Machine-learning estimates, not calculations

At the ML-predicted hybrid DFT (HSE06) level, Lu on Hf's site next to Re on Hf's site in monoclinic HfO2 (P21/c) (remark: shallow levels aren't counted) shows a charge-state transition level (+1/0) referenced to the VBM of 2.79 eV.
According to ML-estimated DFT (r2SCAN), diffusion of silicon-site ruthenium via silicon vacancies in silicon carbide (P6<sub>3</sub>mc, no. 186) (4H, q = +3) has a migration barrier of 5 eV.
At the ML-hybrid DFT (HSE06) level, the Cu<sub>i</sub>–Mn<sub>Ga</sub> pair in gallium nitride shows an E<sub>b</sub> for Mn<sub>Ga</sub><sup>+1</sup> + Cu<sub>i</sub><sup>+1</sup> -> (Mn<sub>Ga</sub>-Cu<sub>i</sub>)<sup>+2</sup> (positive = bound) of 0.38 eV.
According to ML-hybrid DFT (HSE06), the K<sub>i</sub>–Si<sub>O</sub> pair in α-alumina (R-3c, no. 167) has an E<sub>b</sub> for Si<sub>O</sub><sup>+6</sup> + K<sub>i</sub><sup>+1</sup> -> (Si<sub>O</sub>-K<sub>i</sub>)<sup>+7</sup> (positive = bound) of -1.72 eV.